Estimates, from a fitted model

Columns: ML-estimated fundamental gap [eV]; ML-estimated modulus of rigidity [GPa]; ML-estimated formation energy [eV/atom]; ML-estimated dielectric constant; ML-estimated thermal conductivity [W m⁻¹ K⁻¹]
Mg2MnO4 2.38 79 -2.63 10 6.3
Pb0.97Mn0.03Te0.5Se0.35S0.15 0.33 24.1 -0.42 270 1.0
HgBiClO2 2.79 18.7 -1.02 20 0.9
KAl5PbO9 4.70 37.3 -3.00 11 2.8
CuGa0.94In0.06Te2 1.27 24.8 -0.36 12 5.0
SrSe3Ti4O12 2.52 54 -2.45 63 1.7
CsNiTlF6 3.39 17.1 -2.29 6.7 1.2
Cd0.926Al0.066Te0.7056S0.3024 1.61 15.4 -0.58 10 1.5